# ML estimates for real and hypothetical materials (not simulated directly)

We ran ML-DFT (r2SCAN) on a neutral niobium vacancy in Nb2MnNi3 [P6_3/mmc] (Nb-rich) and found that its formation enthalpy is 2.63 eV.

When a neutral oxygen vacancy in Ti4SnO3 [P6_3/mmc] (O-rich) is calculated with ML-DFT (r2SCAN), the formation enthalpy is 4.69 eV.

We ran ML-DFT (r2SCAN) on a neutral phosphorus vacancy in CPN3 [P-31m] (P-rich) and found that its formation enthalpy is 5.12 eV.

When a neutral arsenic vacancy in CdGe2As2 [R-3m] (As-rich) is calculated with ML-r2SCAN+rVV10, the formation enthalpy is 1.32 eV.

We ran ML-DFT (r2SCAN) on a neutral lattice vacancy in fcc Al (Al-rich) and found that its formation enthalpy is 0.77 eV.

When a neutral oxygen vacancy in ZnGaIO6 [P4_2nm] (O-rich) is calculated with ML-DFT (r2SCAN), the formation enthalpy is 1.68 eV.

When a neutral iron vacancy in Fe2MoGa [P4/m] (Fe-rich) is calculated with ML-DFT (r2SCAN), the formation enthalpy is 1.18 eV.

When a neutral indium vacancy in Y4Pd3In [Im-3m] (In-rich) is calculated with ML-DFT (r2SCAN), the formation enthalpy is 1.62 eV.

We ran ML-r2SCAN+rVV10 on a neutral silver vacancy in AgGaSe2 [I-42d] (Ag-rich) and found that its formation enthalpy is 0.57 eV.

We ran ML-DFT (r2SCAN) on a neutral O vacancy in PbBe4ZrO7 [P63mc] (O-rich) and found that its formation enthalpy is 6.72 eV.

We ran ML-DFT (r2SCAN) on a neutral oxygen vacancy in PuTa2O6 [R32] (O-rich) and found that its formation enthalpy is 6.36 eV.

We ran ML-DFT (r2SCAN) on a neutral oxygen vacancy in Nd3GdCr4O12 [Pm] (O-rich) and found that its formation enthalpy is 5.76 eV.

We ran ML-r2SCAN+rVV10 on a neutral silver vacancy in Ba3Ag2Te4 [C2/m] (Ag-rich) and found that its formation enthalpy is 0.61 eV.

When a neutral nitrogen vacancy in Sc3HfZr4N8 [R-3m] (N-rich) is calculated with ML-DFT (r2SCAN), the formation enthalpy is 4.04 eV.

When a neutral oxygen vacancy in Ho3AlO6 [R-3] (O-rich) is calculated with ML-DFT (r2SCAN), the formation enthalpy is 7.02 eV.

When a neutral oxygen vacancy in RuTaTeO6 [P4_2nm] (O-rich) is calculated with ML-r2SCAN+U, the formation enthalpy is 3.63 eV.